The following values are all machine-learning estimates of the named functional's results, rather than calculations or measurements. Some random noise has been added.

The surrogate r2SCAN+rVV10 value of the relaxed work of separation (cost per unit area of detaching the film, with the impurity on the more favourable face) for a layer of Mo (110) on a substrate of C-ended W2C (110) with 7.5 atoms of aluminum per square nanometre sandwiched between them (remark: this method has passed no lab check, and failed one on pairs that react) is 4.03 J m⁻².
Q: What is the surrogate hybrid DFT (HSE06) binding energy (positive if they attract) (between neutral defects) for Al on Ge's site next to interstitial Co in diamond-cubic Ge (Fd-3m)? A: 1.2 eV.
Within surrogate hybrid DFT (HSE06), the binding energy (positive if they attract) (between neutral defects) for La on Ti's site next to interstitial O in anatase TiO2 (I41/amd) comes to 0.4 eV.
For Re on Si's site next to interstitial Cu in 4H-SiC (P63mc), the association energy (positive means attraction) for neutral pair from neutral constituents expected from surrogate hybrid DFT (HSE06) is 2.53 eV.
Result for a single nickel interstitial at the interface between ScSb and Si (001) (remark: an idealized interface), surrogate DFT (r2SCAN) level, segregation energy (negative when the best interface site is more stable than a site inside the semiconductor): -2.14 eV.
The pairing energy for neutral defects (positive means attraction) for Na on Si's site next to Sb on C's site in 3C-SiC (F-43m), according to surrogate hybrid DFT (HSE06), is 3.79 eV.
The surrogate hybrid DFT (HSE06) data give the E_bind (neutral defects, > 0 is attractive) for the Br_Ge–Zr_Si pair in zinc-blende Si0.5Ge0.5 (long-range-ordered alloy) as about 2.62 eV.
For Co replacing Ge complexed with Na in an interstitial position (Co_Ge–Na_i) in rutile GeO2, the binding energy of the complex (neutral pair from neutral constituents, energy released on pairing) at the surrogate hybrid DFT (HSE06) level of theory is 3.57 eV.
For the W_i defect at the junction of Pt2Sn3 (relaxed from COD 1522860) and Si (001) (remark: an idealized interface), the interfacial segregation energy (energy at the preferred interface site, taking the semiconductor interior as zero) expected from surrogate DFT (r2SCAN) is -2.45 eV.
